Estimated by a model fitted to DFT

polar orthorhombic HfO2, complex of Se on the O site and a vacant O site by ML-HSE06 (remark: shallow levels aren't counted) => E(0/-2) − E_VBM 5.3 eV
HfZrO4 (Pc), Cu_Zr-H_i pair, an ordered alloy by surrogate HSE06 (remark: shallow levels aren't counted) => 0/-1 charge-state transition energy above the VBM 1.6 eV
α-quartz SiO2, 1NN complex of P occupying one Si site with an interstitial Na atom by surrogate HSE06 (remark: shallow levels aren't counted) => (0/-2) level measured from the valence band maximum 7.5 eV
bixbyite In2O3, nearest-neighbour pair of Ca occupying one In site and one Ge atom in place of a host In atom by surrogate HSE06 (remark: shallow levels aren't counted) => thermodynamic +1/0 level above the valence band 0.47 eV